# Predictions of a model fitted to DFT for known or invented materials

## SnAlAsO4 (#2)
ML-r²SCAN+rVV10 results
valence-band hole effective mass: 1.04 m₀

## MoK2F5 (#62)
ML-r²SCAN+U results
valence-band hole effective mass: 23.7 m₀

## Cd2Be3Te4S (#156)
ML-r²SCAN+rVV10 results
valence-band hole effective mass: 0.49 m₀

## RuFr2Br6 (#225)
ML-r²SCAN+rVV10 results
valence-band hole effective mass: 6.1 m₀

## C5H7N3OS (#2)
ML-r²SCAN results
valence-band hole effective mass: 6.5 m₀

## SnGaSbO6 (#65)
ML-r²SCAN results
valence-band hole effective mass: 1.60 m₀

## niobium(III) iodide (#2)
ML-r²SCAN+U+rVV10 results
valence-band hole effective mass: 4.1 m₀

## InScDy7Ce7Se24 (#62)
ML-r²SCAN results
valence-band hole effective mass: 22.2 m₀

## silver tantalate (#127)
ML-r²SCAN results
valence-band hole effective mass: 1.97 m₀

## Li3(O2)F (R-3c)
ML-r²SCAN results
valence-band hole effective mass: 2.81 m₀

## CuCaS2O8 (#14)
ML-r²SCAN results
valence-band hole effective mass: 9.4 m₀

## Be3K11Cs5Br22 (#11)
ML-r²SCAN+rVV10 results
valence-band hole effective mass: 9.3 m₀

## K3Ca3AlP4 (R-3)
ML-r²SCAN results
valence-band hole effective mass: 3.3 m₀

## WCrCaF8 (#1)
ML-r²SCAN+U results
valence-band hole effective mass: 20.9 m₀

## InMnTeO6 (#15)
ML-r²SCAN+U results
valence-band hole effective mass: 2.57 m₀

## ThLi2Cs2S4 (#31)
ML-r²SCAN+rVV10 results
valence-band hole effective mass: 1.93 m₀

## Ru3MnBi4O12 (#1)
ML-r²SCAN+U results
valence-band hole effective mass: 2.75 m₀

## SrMnBiF (P4/nmm)
ML-r²SCAN results
valence-band hole effective mass: 0.50 m₀

## Re4CaSrBa6N12 (#164)
ML-r²SCAN results
valence-band hole effective mass: 2.76 m₀

## C22H28I6O9 (#160)
ML-r²SCAN+rVV10 results
valence-band hole effective mass: 6.5 m₀

## PrBrCl2 (#11)
ML-r²SCAN+U results
valence-band hole effective mass: 2.00 m₀

## La2MgO4 (#64)
ML-HSE06 with spin-orbit coupling where it matters, averaged at 300 K, over all directions results
avg. mh* at the HSE06 level: 2.19 m₀

## NiLi2Se2 (#71)
ML-r²SCAN+rVV10 results
valence-band hole effective mass: 1.23 m₀

## HPdF3 (#221)
ML-r²SCAN results
valence-band hole effective mass: 1.41 m₀